Estimates, from a fitted model

Columns: ML-estimated relative permittivity; ML-estimated average atomic volume [Å³]
CaPO4 is 7.8, 12.17
Rb3S4 is 6.5, 31.3
KNdNb2O7 is 52, 14.35
Sr3V2CuO9 is 12.6, 13.61
Pr2MnCoO6 is 18.1, 11.62
CsYTe3S8 is 15.5, 28.2
Pbcn Hf3PbO8 is 20.0, 12.15
Rb0.15Na0.85F is 5.5, 14.05
Al2NiS4 is 9.5, 18.37
BaLiMn2F7 is 9.6, 13.44
Na2Fe2CuBr2O10 is 9.4, 13.59
Li2.13Na0.87AlN2 is 13.5, 10.13
BaLi2Ti3PbO10 is 67, 11.65
CaEu2Ni2O6 is 17.1, 12.02
Ba2LiPrNb2O9 is 45.2, 13.96
Li2Mg0.99Ni0.01TiO4 is 17.8, 9.01